However they are worded, all statements below give machine-learned estimates of the named method's results, not calculations or measurements. Some random noise has been added.

Checked the surrogate DFT-HSE06 pairing energy (neutral defects, positive = bound) for the Co_Si-W_Ge associate in zincblende Si0.5Ge0.5 (long-range-ordered alloy) and got 1.54 eV.
As for the Cu<sub>Si</sub>-Li<sub>Ge</sub> associate in zinc-blende SiGe (F-43m, No. 216, long-range-ordered alloy), the association energy (isolated defects minus complex) for neutral pair from neutral constituents with surrogate DFT-HSE06 comes out at 1.5 eV.
In the surrogate DFT-HSE06 description of the Na–Pt complex (Na_Ge–Pt_Ge) in diamond-cubic germanium, the Eb (positive = bound) for neutral defects is 1.0 eV.
The binding energy (positive if they attract) (between neutral defects) obtained with surrogate DFT-HSE06 for a nearest-neighbor Be(Ge)–Mn(i) pair in zinc blende Si0.5Ge0.5 (F-43m, #216, alloy in an ordered configuration) is about 1.9 eV.
Estimated interstitial detachment energy (cost of moving the added interstitial far from the cluster, all species neutral) for the complex formed when Co at an interstitial site joins a complex of one vacancy and one Be on adjoining lattice sites in diamond cubic Si (Fd-3m) (surrogate DFT-HSE06): about 3.2 eV.
